## Hf2ZrAu6 in C2/m
ML-r2SCAN results
energy of formation: -0.58 eV per atom

## ClNSi in Pca2_1, #29
ML-DD-r²SCANH results
estimated band gap: 8.47 eV

## Cs2O7Sc4 in P2_1/c, #14, (011) face
ML-r2SCAN results
surface energy: 0.64 J/m²

## Fe4Ge2S3Se3 in Cc, #9
ML-HSE06 results
estimated band gap: 1.50 eV

## CuGa2RhS5 in P21/c
ML-r2SCAN results
remark: without LO-TO splitting
top optical phonon: 402 cm⁻¹

## Be7Se8Sn in P3m1, #156
ML-r²SCAN+rVV10 results
bulk modulus: 72 GPa

## bilayer InSiSe3
ML-r²SCAN+rVV10 results
remark: this method failed a lab check
work of separation: 0.251 J/m²

## potassium monophosphide in P2_12_12_1, #19
ML-r2SCAN results
mean lattice thermal conductivity with one isotope of each element at 300 K by the Boltzmann equation in r2SCAN: 0.89 W/(m K)

## amorphous Si47Al43Ca10 oxynitride with 14% N
ML-r²SCAN+rVV10 results
remark: a learned potential made the glass
formation energy: -2.82 eV/atom

## zinc telluride (001) covered by iron germanide
ML-r²SCAN with HSE06 band edges results
remark: this method failed a lab check
electron barrier: 1.21 eV

## AsGe3Zr12 in R-3c, #167, (32-51) face
ML-r2SCAN results
surface energy: 1.72 J/m²

## Ga2Ru3Sc in Cmmm, #65
ML-r2SCAN results
estimated band gap: 0.00 eV